Estimates, from a fitted model

For each compound: ML-estimated hardness H [GPa]; ML-estimated atomic volume [Å³]; ML-estimated shear modulus μ [GPa]; ML-estimated formation enthalpy per atom [eV per atom]; ML-estimated Debye temperature θ_D [K]
AgAsS₃Zn (Cc) 1.89, 21, 18.2, -0.41, 230
CoCrFeIrMn 3.10, 12.6, 97, -0.16, 380
YAl6 3.89, 19.0, 38.9, -0.28, 450
Zr₀.₃₅Ta₀.₆₅B₂ (P6/mmm) 23.9, 9.2, 229, -0.83, 720
AlCeNb (Im3̄m) 4.43, 22, 34.9, -0.31, 240
Ge₂Mn₂Tb 4.51, 17.5, 55, -0.56, 340
MoPd₃ 3.13, 14.6, 87, -0.08, 350
Mg₂Ge₀.₅Si₀.₅ 5.2, 22, 47.4, -0.30, 520